{"formula": "BiAuS2", "sg": "P3_121", "xc": "ML-r2SCAN+rVV10", "Young's modulus [GPa]": 34}
{"formula": "WONBr", "sg": "Pnma", "xc": "ML-r2SCAN+rVV10", "Young's modulus [GPa]": 66}